trigonal Li₂Y₂FeS₅ (P3m1)
functional: ML-HSE06 hybrid DFT
Δn: 0.145

LaPr3Mg20 (P-62m)
functional: ML-r2SCAN meta-GGA
solar absorptance at zero transmittance: 27.9 %

monoclinic SrAu₂GeSe₃Te (Cc)
functional: ML-r2SCAN+rVV10 and r2SCAN
maximum longitudinal piezoelectric coefficient e_33*: 0.55 C m⁻²

tetragonal Ca₂Zn₄InGe₃ (P-4m2)
functional: ML-r2SCAN meta-GGA
elastic tensor component C44: 34.3 GPa